Surrogate-model predictions

ML-r2SCAN+rVV10 run on triclinic C4H8N16O2 (P-1) finished: cell volume per atom = 9.22 Å^3/atom
ML-r2SCAN run on orthorhombic PtIr3 (Cmcm) finished: longitudinal sound velocity vL = 5.01 km s⁻¹